Learned estimates of DFT results

We ran ML-r²SCAN+rVV10 on rhombohedral Na<sub>2</sub>Pb<sub>3</sub>S<sub>4</sub> in R-3m and found that its G is 26 GPa.
We ran ML-r²SCAN+rVV10 with HSE06 band edges on I4/mmm Gd<sub>2</sub>BiO<sub>2</sub>(001) on top of Fm-3m CaS(100), coincidence cell 2 (remark: this method failed a lab check; 4f levels left out) and found that its E<sub>c</sub> − E<sub>F</sub> at the interface is 0.4 eV.